Rough figures, taken from calculations and perturbed at random

With approximate hybrid DFT (HSE06), we obtain for a nearest-neighbor Si_Ga–S_N pair in wurtzite gallium mononitride a binding energy of the complex (S_N^{+} + Si_Ga^{+} ⇌ (S_N–Si_Ga)^{2+}, energy cost of separating the pair) of -0.39 eV.

Calculations on a nearest-neighbor Mg_Zn–Ga_Zn pair in indium gallium zinc oxide (P2/m) (ordered arrangement of the alloy atoms) with approximate hybrid DFT (HSE06) yield a binding energy of the complex (neutral defects, energy cost of separating the pair) of -0.16 eV.